A (120) slab of Ti$_3$B (space group Pmn2$_1$) was studied in ML-r2SCAN, where its O adsorption energy (r2SCAN) equals -3.77 eV.

A (001) slab of Cs$_5$ZrInTe$_5$ (space group Immm) was studied in ML-r2SCAN, where its *OH adsorption energy ΔE from r2SCAN equals -0.10 eV.

Within ML-RPBE, a (110) slab of nickel monoaluminide (space group Pm$\bar{3}$m) is found to have a CH$_3$ adsorption energy (RPBE) of 1.02 eV.

Within ML-r2SCAN, the (11-3) surface of Mn2Cu5Pd2 (space group C2/m) is found to have a *H$_2$O adsorption energy ΔE from r2SCAN of -0.58 eV.

The (100) surface of SrZn3Ge2 (space group C2/m) was studied in an ML model of the study of adsorption in HSE06 (starting from r²SCAN's structures), where its E$_{ads}$ of CO (HSE06) equals -0.46 eV.

The (110) surface of HfY3N4 (space group Pm-3m) was studied in ML-RPBE, where its N adsorption energy (RPBE) equals 0.46 eV.

Within ML-RPBE, the (0001) surface of Au3Cd (space group P63/mmc) is found to have a H adsorption energy (RPBE) of 0.31 eV.

Within ML-RPBE, a (0001) slab of HfTeS (space group P3m1) is found to have a H adsorption energy (RPBE) of 1.11 eV.

Within ML-RPBE, a (210) slab of TaPtGe (space group Pnma) is found to have a H adsorption energy (RPBE) of -0.37 eV.

The (010) surface of Th2Al2C3 (space group Pnnm) was studied in ML-r2SCAN, where its O adsorption energy (r2SCAN) equals -2.73 eV.

The (101) surface of SrAu9Zn2 (space group I41/amd) was studied in an ML model of the study of adsorption in HSE06 (starting from r²SCAN's structures), where its adsorption energy E$_{ads}$ of S at the HSE06 level equals -0.97 eV.

A (11$\bar{2}$3) slab of Sc$_6$Si (space group P6$_3$/mmc) was studied in ML-r2SCAN, where its S adsorption energy (r2SCAN) equals -3.88 eV.